Fe₆Mg₁₅Pd₂Sn₉ (I4/mcm)
functional: ML-r²SCAN
product of resistivity and electron mean free path along the most favourable axis: 27.4 ×10⁻¹⁶ Ω m²

C₂Hf₃O₂Sc (P3m1), neutral O monovacancy, at the O-rich extreme
functional: ML-r²SCAN
change in net magnetisation: 0.00 μ_B

Al₂CaF₁₂Hg₂ (I4̄)
functional: ML-r²SCAN + spin-orbit coupling
spin splitting of the conduction band: 0.0 meV

CuGeHf (Pnma)
functional: ML-r²SCAN
transverse sound velocity: 2.65 km s⁻¹

BaCrS₃ (Cc), 300 K
functional: ML-r²SCAN
lattice thermal diffusivity: 0.61 mm²/s

AsBO₄ (P3₁21), N at the O position, in the growth limit that most favours this defect
functional: ML-r²SCAN with HSE06 band edges
remark: further charges may be stable
defect formation energy at the valence band maximum (q = +1): 2.87 eV

NbRbS₂ (P6₃/mmc)
functional: ML-r²SCAN
predicted slope of the minimum direct gap vs. ln(V/V_0): -1.90 eV

ordered Sr₁.₅Ca₁.₅Bi₂MoO₉ (C2/m)
functional: ML-HSE06
normal-incidence reflectivity from ε_∞: 0.136

Co₂Nb₂Pd (C2/m)
functional: ML-r²SCAN
interband imaginary permittivity ε″ at 1 eV: 46.6

Y2Sc4Al9Ag3Ge12 (P1)
functional: ML-r²SCAN
quasi-static Q_LSPR (−ε_1/ε_2) at 633 nm: 0.00

S₂SeZr₂ (C2/c)
functional: ML-r²SCAN
interband imaginary permittivity ε″ at 1 eV: 12.9

YCoGa4 (R-3m)
functional: ML-r²SCAN
absorptive part ε_2 of the interband dielectric function averaged from 800 to 2500 nm: 37.6